Estimated by a model fitted to DFT

formula  functional  remark  work of separation [J/m2]
F-43m GaP(110) on P-3m1 SrMg2As2(0001)  ML-predicted r2SCAN+rVV10  -  0.8
film of cubic PdCu3 (111) on trigonal MgAl2C2 (0001)  ML-predicted r2SCAN+rVV10  this method failed a lab check: work of separation  2.24
Cmcm HfGe2(010) on P63/mmc Ti3SiC2(0001)  ML-predicted r2SCAN+rVV10  -  4.73
film of trigonal HfTe2 (0001) on face-centered cubic Ag (110)  ML-predicted r2SCAN+rVV10  -  0.85
Fm-3m Rh(100) on Fm-3m RbF(100)  ML-predicted r2SCAN+rVV10  this method failed a lab check: work of separation  0.43
film of body-centered cubic Li (100) on triclinic HfZrO4 (101) [baddeleyite (-101)]  ML-predicted r2SCAN+rVV10  this method failed a lab check: work of separation  1.6
Na(110) on TaSi2(10−11) (C40 structure)  ML-predicted r2SCAN+rVV10  this method has passed no lab check, and failed one on pairs that react  1.27
film of face-centered cubic Ag (100) on cubic Nb3Ge (110)  ML-predicted r2SCAN+rVV10  -  2.76
film of cubic ZrMo2 (111) on monoclinic TaTe2 (20-1)  ML-predicted r2SCAN+rVV10  -  2
film of monoclinic Nb2Se3 (10-1) on trigonal Zr5Te6 (11-20)  ML-predicted r2SCAN+rVV10  -  0.94
film of cubic NaBr (100) on orthorhombic perovskite BaTiO3 (100)  ML-predicted r2SCAN+rVV10  -  1.06
film of bcc Cs (110) on cubic Nb3Ge (110)  ML-predicted r2SCAN+rVV10  -  1
film of orthorhombic Cu3Sn (021) on hexagonal ZrB2 (10-11)  ML-predicted r2SCAN+rVV10  -  2.81
film of tetragonal MoB (001) on cubic LaPd3 (100)  ML-predicted r2SCAN+rVV10  -  3.5
film of cubic BN (110) on monoclinic Cu2SiS3 (010)  ML-predicted r2SCAN+rVV10  -  1.11
film of cubic ScPt (110) on D8m V5Si3 (110)  ML-predicted r2SCAN+rVV10  -  3.1
film of rhombohedral Sb (0001) on B2 TmTl (100)  ML-predicted r2SCAN+rVV10  -  1.84
film of hexagonal TaB2 (0001) on rhombohedral RbYS2 (0001)  ML-predicted r2SCAN+rVV10  this method failed a lab check: work of separation  0.42
Pm-3m NdCd(100) on Fm-3m HfN(100)  ML-predicted r2SCAN+rVV10  -  1.78
film of rhombohedral ZrCl2 (0001) on orthorhombic Ca2SnO4 (010)  ML-predicted r2SCAN+rVV10  -  0.36
film of cubic NdB6 (111) on cubic PtAl (111)  ML-predicted r2SCAN+rVV10  -  2.47
film of chalcopyrite AgAlTe2 (103) on SnSe (111) [Cmcm]  ML-predicted r2SCAN+rVV10  -  0.48
film of tetragonal Ti2N (111) on tetragonal ZrS (001)  ML-predicted r2SCAN+rVV10  -  2.33
film of cubic Sc3InN (111) on fluorite-type DyH2 (111)  ML-predicted r2SCAN+rVV10  -  2.04